# Output of a DFT surrogate (not first-principles results)

Within ML-r2SCAN with HSE06 band edges, a TaRu contact on ZnSe (001) (remark: this method failed a lab check) is found to have a φBn of 1.15 eV.

the V6NiRh(110) surface [Pm-3] was studied in ML-r²SCAN, where its work function φ equals 4.00 eV.

Within ML-r²SCAN, the (010) surface of LuFeS3 [P21/c] (from the bulk band edges) is found to have an IP of 6.13 eV.

Within ML-r²SCAN, La12SiGe3 [Pnma] is found to have a bulk modulus K of 38.6 GPa.

Within ML-r2SCAN+D4, the Al2Ge2Te5(0001) surface [P-3m1] is found to have an E_surf of 0.09 J m⁻².

the BRuPt2Rh3(013) surface [Amm2] was studied in ML-RPBE, where its hydrogen adsorption energy calculated with the RPBE functional equals -0.49 eV.

Within ML-HSE, Zn on Ca's site in Ca2Ge7O16 [P-4b2] (remark: further charges may be stable) is found to have an acceptor ionization energy (0/-) of 4.83 eV.

Within ML-r2SCAN+rVV10, Au12H13Cl2N3Pd [P-1] is found to have an estimated band gap of 0.07 eV.

Within ML-r²SCAN, the Ti2NbZn(110) surface [P4/mmm] is found to have an E_surf of 1.98 J m⁻².

Within ML-r2SCAN+rVV10, the SnCF8(10-10) surface [P31m] is found to have an E_surf of 0.13 J m⁻².

Within ML-r2SCAN with HSE06 band edges, iron at the hafnium position (FeHf) in Hf2N2S [P-3m1] (remark: further charges may be stable) is found to have an acceptor ionization energy (0/-) of 0.25 eV.

SiCr7N16 [P-6m2] was studied in ML-r²SCAN, where its enthalpy of formation equals -0.21 eV atom⁻¹.

Oxygen at the fluorine position (OF) in Sr2Mg3F10 [C2/m] was studied in ML-r2SCAN with HSE06 band edges (remark: further charges may be stable), where its acceptor ionization energy (0/-) equals 4.42 eV.

Within ML-r2SCAN with HSE06 band edges, a native oxygen interstitial (O_{i}) in K3H(CO3) [R-3c] (remark: further charges may be stable) is found to have an E(+/0) - E_VBM of 0.51 eV.

Within ML-r²SCAN, RhAs4 [C2/m] is found to have a bulk modulus K of 106 GPa.

Within ML-r2SCAN+rVV10 with HSE06 band edges, Fm-3m Co2MnSi(111) on P-43n Ag3PO4(110) (remark: this method failed a lab check) is found to have a φBn of 0.32 eV.